{"formula": "Cu₂TiO₃", "sg": "P4/n, #85", "case": "(001) slab, from the bulk band edges", "xc": "ML-hybrid DFT (HSE06)", "VBM depth below vacuum [eV]": 5.83}
{"formula": "Ba₂MgB₆O₁₂", "sg": "R3̄, #148", "case": "(011̄5) slab, from the bulk band edges", "xc": "ML-DFT (r2SCAN)", "VBM depth below vacuum [eV]": 6.90}
{"formula": "MnInScF₆", "sg": "P312, #149", "case": "(0001) slab, from the bulk band edges", "xc": "ML-hybrid DFT (HSE06)", "VBM depth below vacuum [eV]": 6.38}
{"formula": "Ba3YRu2F9", "sg": "P63/mmc", "case": "(0001) surface, from the bulk band edges", "xc": "ML-DFT (r2SCAN)", "VBM depth below vacuum [eV]": 3.09}
{"formula": "AuInTe₂", "sg": "Ibam, #72", "case": "(150) slab, from the bulk band edges", "xc": "ML-DFT (r2SCAN)", "VBM depth below vacuum [eV]": 5.34}
{"formula": "AgHg₂InS₄", "sg": "I4̄2m, #121", "case": "(101) slab, from the bulk band edges", "xc": "ML-r2SCAN+rVV10", "VBM depth below vacuum [eV]": 5.91}
{"formula": "Tl(OH)₃", "sg": "Cc, #9", "case": "(101) slab, from the bulk band edges", "xc": "ML-DFT (r2SCAN)", "VBM depth below vacuum [eV]": 6.71}
{"formula": "Zn₃CrN₄", "sg": "Pmn2₁, #31", "case": "(230) slab, from the bulk band edges", "xc": "ML-hybrid DFT (HSE06)", "VBM depth below vacuum [eV]": 5.98}
{"formula": "Rb₂AsMoSe₄(PSe₄)", "sg": "Ibca, #73", "case": "(001) slab, from the bulk band edges", "xc": "ML-DFT (r2SCAN)", "VBM depth below vacuum [eV]": 5.06}
{"formula": "Ce₂SiO₄Te", "sg": "Pbcm, #57", "case": "(010) slab, from the bulk band edges", "xc": "ML-hybrid DFT (HSE06)", "VBM depth below vacuum [eV]": 5.21}
{"formula": "Ba2P2O5", "sg": "P21/c", "case": "(100) surface, from the bulk band edges", "xc": "ML-hybrid DFT (HSE06)", "VBM depth below vacuum [eV]": 4.90}
{"formula": "C₄H₆O₇Sr", "sg": "P2₁, #4", "case": "(100) slab, from the bulk band edges", "xc": "ML-DFT (r2SCAN)", "VBM depth below vacuum [eV]": 6.77}
{"formula": "LiBa₂PaS₅", "sg": "Cmc2₁, #36", "case": "(110) slab, from the bulk band edges", "xc": "ML-hybrid DFT (HSE06)", "VBM depth below vacuum [eV]": 5.51}
{"formula": "SiAs₂Se₄", "sg": "R3̄m, #166", "case": "(011̄2) slab, from the bulk band edges", "xc": "ML-hybrid DFT (HSE06)", "VBM depth below vacuum [eV]": 4.90}
{"formula": "Ba₂Ti(P₂O₇)₂", "sg": "C2/c, #15", "case": "(001) slab, from the bulk band edges", "xc": "ML-r2SCAN+U", "VBM depth below vacuum [eV]": 7.72}
{"formula": "Tm₂WO₆", "sg": "P2₁/c, #14", "case": "(102̄) slab, from the bulk band edges", "xc": "ML-hybrid DFT (HSE06)", "remark": "4f levels left out", "VBM depth below vacuum [eV]": 8.19}
{"formula": "Bi₃Te₄O₁₀Cl₅", "sg": "C2/m, #12", "case": "(101) slab, from the bulk band edges", "xc": "ML-r2SCAN+rVV10", "VBM depth below vacuum [eV]": 6.89}
{"formula": "Mg₃MoN₄", "sg": "Pmn2₁, #31", "case": "(120) slab, from the bulk band edges", "xc": "ML-hybrid DFT (HSE06)", "VBM depth below vacuum [eV]": 5.52}
{"formula": "K₂LiRhCl₆", "sg": "I4/mmm, #139", "case": "(001) slab, from the bulk band edges", "xc": "ML-hybrid DFT (HSE06)", "VBM depth below vacuum [eV]": 6.28}
{"formula": "CdMn₂SnO₆", "sg": "R3, #146", "case": "(101̄4) slab, from the bulk band edges", "xc": "ML-hybrid DFT (HSE06)", "VBM depth below vacuum [eV]": 6.29}
{"formula": "GdAgW₂O₈", "sg": "C2/m, #12", "case": "(101̄) slab, from the bulk band edges", "xc": "ML-hybrid DFT (HSE06)", "VBM depth below vacuum [eV]": 7.76}
{"formula": "Ga₂MoO₆", "sg": "P6₃/mmc, #194", "case": "(202̄3) slab, from the bulk band edges", "xc": "ML-hybrid DFT (HSE06)", "VBM depth below vacuum [eV]": 8.89}
{"formula": "Ga₂(SeO₃)₃", "sg": "P6₃/m, #176", "case": "(101̄0) slab, from the bulk band edges", "xc": "ML-DFT (r2SCAN)", "VBM depth below vacuum [eV]": 8.32}
{"formula": "AgBi₂F₁₂", "sg": "P1̄, #2", "case": "(011) slab, from the bulk band edges", "xc": "ML-hybrid DFT (HSE06)", "VBM depth below vacuum [eV]": 11.11}